At the ML-DD-r2SCANH level, CsRb2CuAg2F15 (space group I-4m2) shows a predicted electronic band gap of 4.40 eV.
According to an ML model of a dielectric-dependent hybrid with spin–orbit coupling, β-AlIn0.25Ga0.75O3/β-AlIn0.5Ga0.5O3 on β-Al0.25Ga1.75O3(010) (remark: this method failed a lab check) has a conduction band lineup (β-AlIn0.5Ga0.5O3 measured from β-AlIn0.25Ga0.75O3) of -0.62 eV.
According to ML-DD-r2SCANH with spin-orbit coupling, K2SnSiS4 (space group I-42m) has a predicted electronic band gap of 3.40 eV.
At the ML-r²SCAN level, OPd2AsSi (space group P4/nmm) shows a plasma energy of 4.66 eV.
At the ML-r²SCAN level, the SnZnK2Se4(1 1 0) surface (space group I-42m) shows an ionization potential of 3.60 eV.
According to ML-r²SCAN, SiO2/HfO2 (amorphous, oxide dipole layer with Yb/Ho = 75/25) (remark: a learned potential made the glass; this method failed a lab check; the HfO2 is largely crystalline) has a gate threshold voltage shift of -0.289 V.
At the ML-r2SCAN+rVV10 with HSE06 band edges level, Re(0001) on YAlO3(100) (orthorhombic perovskite structure) shows an n-type Schottky barrier of 3.21 eV.
According to ML-r²SCAN, NbS on AlGaN2(000-1) has an areal energy density of the interface of 0.92 J m-2.